Output of a DFT surrogate for known or invented materials (not calculations)

Crystal	Symmetry	Theory	Formation energy per atom [eV atom⁻¹]
Ca7TiN6	Ibam	ML-DFT-r2SCAN	-1.17
Zn2GeTe4	P21	ML-r2SCAN+rVV10	-0.31
Zn₇In₆Si₃BiS₁₅	P6̄m2, hexagonal	ML-DFT-r2SCAN	-0.68
MgCdSb4	P63/mmc	ML-r2SCAN+rVV10	-0.01
La18FeMo5O36	P-3	ML-r2SCAN+U	-3.33
ZrY₂GeTe₆	Pmn2₁, orthorhombic	ML-r2SCAN+rVV10	-1.13
ordered ScGa₀.₂₅Al₀.₇₅	R3̄m, rhombohedral	ML-DFT-r2SCAN	-0.51
CdLa2O4	Pccn	ML-DFT-HSE06	-2.76
Zn₄AgTi	P4/mmm, tetragonal	ML-DFT-r2SCAN	-0.10
PtSmC₂	Amm2, orthorhombic	ML-DFT-r2SCAN	-0.53
Ir₂K₃Br₉	P6₃/mmc, hexagonal	ML-r2SCAN+U+rVV10	-1.05
Sc2Sn2O7	P41212	ML-DFT-HSE06	-2.54